Estimates, from a fitted model

# ML-estimated C33 [GPa]; ML-estimated compression modulus [gigapascals]; ML-estimated Debye temperature [K]; ML-estimated volume per atom [Å³ per atom]; ML-estimated heat conductivity [W/(cm K)]
LaCO3 | 142 90 390 12.9 0.0226
Zr0.95Lu0.05 | 148 89 270 24 0.163
Mg0.029Zr0.029Al0.8478C0.0942N | 308 179 810 11.0 0.088
CeNi2Te2 | 115 68 210 22 0.0301
ZnMn(BO3)2 | 215 164 610 9.0 0.060
Y0.01Lu0.99 | 86 47.6 180 30 0.137
Zr3Sb | 190 102 210 22 0.073
Gd0.9Tb0.1 | 67 37.2 170 33 0.060
Mg0.029Hf0.029Al0.7536Ga0.1884N | 344 192 790 10.9 0.139
Rb3NaCr2O8 | 58 30.7 270 17.3 0.0147
Ba3Cl3F4Tl | 53 39.4 210 24 0.0103
LiCr2BiO8 | 88 74 340 12.8 0.0168
InN0.97As0.03 | 233 128 380 15.5 0.458
Al0.79Sc0.21N | 284 178 800 11.0 0.092